crystal; method; remark; result
junction between HgZnSe (18.75% Hg) and InAlAs (6.25% In) (substrate: GaAs(110)); ML-HSE06+SOC; this method failed a lab check; valence band lineup (Hg0.1875Zn0.8125Se measured from In0.0625Al0.9375As) -0.26 eV
junction between InGaP (50% In) and Al0.375Ga0.625As0.8125P0.1875 (substrate: GaAs(001)); ML-HSE06+SOC; this method failed a lab check; valence band lineup (In0.5Ga0.5P measured from Al0.375Ga0.625As0.8125P0.1875) -0.20 eV
junction between Al0.25Ga0.75As0.625P0.375 and Al0.5625Ga0.4375As0.6875P0.3125 (substrate: GaAs(001)); ML-HSE06+SOC; this method failed a lab check; valence band lineup (Al0.25Ga0.75As0.625P0.375 measured from Al0.5625Ga0.4375As0.6875P0.3125) 0.17 eV
junction between In0.1875Al0.25Ga0.5625As and Zn0.75Mg0.25Se0.6875Te0.3125 (substrate: Zn0.875Cd0.125Se(001)); ML-HSE06+SOC; this method failed a lab check; valence band lineup (In0.1875Al0.25Ga0.5625As measured from Zn0.75Mg0.25Se0.6875Te0.3125) 0.42 eV
junction between GaAsSb (81.25% Sb) and AlAsP (37.5% P) (substrate: Al0.8125Ga0.1875Sb(001)); ML-HSE06+SOC; this method failed a lab check; valence band lineup (GaAs0.1875Sb0.8125 measured from AlAs0.625P0.375) 0.79 eV
GaAs/In0.125Al0.125Ga0.75P on GaP(001); ML-HSE06+SOC; this method failed a lab check; valence band lineup (GaAs measured from In0.125Al0.125Ga0.75P) 0.72 eV
GaSb/Ge on InAs(001); ML-HSE06+SOC; this method failed a lab check; valence band lineup (GaSb measured from Ge) -0.20 eV
junction between ZnCdSe (43.75% Zn) and MgSSe (50% Se) (substrate: Zn0.25Cd0.75Se(001)); ML-HSE06+SOC; this method failed a lab check; valence band lineup (Zn0.4375Cd0.5625Se measured from MgS0.5Se0.5) 0.94 eV
junction between SiGe (37.5% Ge) and SiGe (28.125% Ge) (substrate: Si(001)); ML-HSE06+SOC; this method failed a lab check; valence band lineup (Si0.625Ge0.375 measured from Si0.71875Ge0.28125) 0.10 eV
junction between HgZnSe (18.75% Hg) and AlGaAs (75% Al) (substrate: GaAs(110)); ML-HSE06+SOC; this method failed a lab check; valence band lineup (Hg0.1875Zn0.8125Se measured from Al0.75Ga0.25As) -0.31 eV
Al0.875Ga0.125As0.5625P0.4375/Al0.25Ga0.75As0.8125Sb0.1875 on Al0.4375Ga0.5625As(110); ML-HSE06+SOC; this method failed a lab check; valence band lineup (Al0.875Ga0.125As0.5625P0.4375 measured from Al0.25Ga0.75As0.8125Sb0.1875) -0.85 eV
junction between InGaSb (12.5% In) and Al0.625Ga0.375As0.5625Sb0.4375 (substrate: GaAs(001)); ML-HSE06+SOC; this method failed a lab check; valence band lineup (In0.125Ga0.875Sb measured from Al0.625Ga0.375As0.5625Sb0.4375) 0.92 eV
junction between Zn0.625Mg0.375S0.375Se0.625 and Al0.5Ga0.5As0.75P0.25 (substrate: GaAs(001)); ML-HSE06+SOC; this method failed a lab check; valence band lineup (Zn0.625Mg0.375S0.375Se0.625 measured from Al0.5Ga0.5As0.75P0.25) -1.15 eV
junction between InGaP (56.25% In) and AlAsSb (31.25% Sb) (substrate: GaAs(001)); ML-HSE06+SOC; this method failed a lab check; valence band lineup (In0.5625Ga0.4375P measured from AlAs0.6875Sb0.3125) -0.53 eV
junction between MgS0.25Se0.625Te0.125 and In0.8125Al0.1875As0.375P0.625 (substrate: InP(110)); ML-HSE06+SOC; this method failed a lab check; valence band lineup (MgS0.25Se0.625Te0.125 measured from In0.8125Al0.1875As0.375P0.625) -1.17 eV
In0.5625Al0.4375P/In0.3125Ga0.6875As on Ge(110); ML-HSE06+SOC; this method failed a lab check; valence band lineup (In0.5625Al0.4375P measured from In0.3125Ga0.6875As) -0.84 eV
junction between GaN and In0.1875Al0.5625Ga0.25N (substrate: In0.375Al0.5Ga0.125N(10−10)); ML-HSE06+SOC; this method failed a lab check; valence band lineup (GaN measured from In0.1875Al0.5625Ga0.25N) 0.25 eV
junction between AlSb and In0.5Al0.5As0.875P0.125 (substrate: InAs(001)); ML-HSE06+SOC; this method failed a lab check; valence band lineup (AlSb measured from In0.5Al0.5As0.875P0.125) 0.38 eV
junction between GaPSb (62.5% Sb) and In0.4375Ga0.5625As0.9375Sb0.0625 (substrate: Al0.6875Ga0.3125P0.625Sb0.375(110)); ML-HSE06+SOC; this method failed a lab check; valence band lineup (GaP0.375Sb0.625 measured from In0.4375Ga0.5625As0.9375Sb0.0625) 0.30 eV
Hg0.125Mg0.875Te/Hg0.625Cd0.375Te on Zn0.0625Cd0.9375Te(001); ML-HSE06+SOC; this method failed a lab check; valence band lineup (Hg0.125Mg0.875Te measured from Hg0.625Cd0.375Te) -0.79 eV
In0.25Al0.75As0.125P0.875/GaAs0.8125Sb0.1875 on Al0.25Ga0.75As(001); ML-HSE06+SOC; this method failed a lab check; valence band lineup (In0.25Al0.75As0.125P0.875 measured from GaAs0.8125Sb0.1875) -1.08 eV
junction between In0.4375Al0.125Ga0.4375As and Zn0.3125Mg0.6875Se0.4375Te0.5625 (substrate: GaAs(001)); ML-HSE06+SOC; this method failed a lab check; valence band lineup (In0.4375Al0.125Ga0.4375As measured from Zn0.3125Mg0.6875Se0.4375Te0.5625) 0.52 eV
In0.875Ga0.125As/In0.5625Al0.4375As on InP0.75Sb0.25(001); ML-HSE06+SOC; this method failed a lab check; valence band lineup (In0.875Ga0.125As measured from In0.5625Al0.4375As) 0.15 eV
junction between CdSTe (6.25% Te) and InGaAs (62.5% In) (substrate: InP(001)); ML-HSE06+SOC; this method failed a lab check; valence band lineup (CdS0.9375Te0.0625 measured from In0.625Ga0.375As) -1.08 eV